Note: every value here is a machine-learned estimate of the named method's result; none was calculated or measured. Some random noise has been added.

ML-HSE06 complex binding energy (sum of the two neutral formation energies minus that of the neutral pair) for the nearest-neighbour pair of a single Sc atom replacing Sr and an interstitial vanadium atom in SrTiO3: 2.37 eV.
Evaluating the association energy (energy released on pairing, with all species neutral) for Sc occupying one Zr site next to Bi substituting for O in HfZrO4 with ML-HSE06 gives 2.1 eV.
The pair stabilization energy (energy saved by combining two neutral defects into a neutral complex) obtained with ML-HSE06 for the nearest-neighbour configuration of the In_Zr substitutional defect and one C atom in an interstitial position in HfZrO4 (Pc) is about 2.32 eV.
Density functional theory with ML-HSE06 puts the neutral-state binding energy for a pair of adjacent defects in quartz-type GeO2 comprising the Mo interstitial and an interstitial B atom at 1.39 eV.
What does ML-HSE06 give for the binding energy (cost of moving the two defects far apart, all species neutral) of GaSb with Mg occupying one Ga site sitting right next to a single Pt atom replacing Ga? 0.3 eV.
The neutral-pair binding energy (positive when the pair is more stable than its separate neutral parts) for interstitial Pt as a nearest neighbour of Zn at an interstitial site in zinc-blende BAs, according to ML-HSE06, is about 1.36 eV.
If ML-HSE06 is used for ZrSiO4 containing a single Zr vacancy and C at a site normally held by O as nearest neighbours (remark: all defects neutral), the resulting defect-pair binding energy is about 5.7 eV.
The predicted binding energy (cost of moving the two defects far apart, all species neutral) for substitutional C on the O site and the Na_i defect side by side in BeO, using ML-HSE06, is about 5.3 eV.
For interstitial W and the Nb_i defect side by side in rutile TiO2, the ML-HSE06 complex binding energy (sum of the two neutral formation energies minus that of the neutral pair) is -0.33 eV.
ML-HSE06 defect-defect binding energy for zinc-blende GaAs with an extra Ta atom between lattice sites sitting right next to Co substituting for Ga (remark: all defects neutral): 2.4 eV.
